Estimates, from a fitted model

# ML-estimated band gap [eV]
RbCu2TeS6: 1.81
SrICl: 5.86
CeO2N0.0017Cl0.0025: 3.28
RbTbCdTe3: 1.76
KLu0.96Tm0.04Te2O6: 3.78
Cs2CdF4: 6.43
MgLi2GeS4: 3.43
MnRu0.1VSb0.9O6: 1.45
SrZnSiS4 (Ama2): 4.13
Li2Mn3CuO8: 1.27
Mn3Gd2(PO4)4: 5.26
Ag2Sn(AsS3)2 (No. 147): 1.74
AgTl2SbSe4: 0.95
Br3.98I0.02K2Pt: 1.87
AgHg2InO0.5Te3.5: 0.37
Y0.05La0.95AsO4: 5.57
LiAgSe2: 0.94
Ag0.56AlCu0.44S2: 3.30
SnBSbTe4: 0.60
Cs4Cu0.99Ag0.01Sb2Br12: 1.23
Li0.2Cs0.8K2Sb: 1.02
MgGeP2: 2.08
Nb2Tl4Te11: 0.57
KNb3Bi4Cl12: 1.35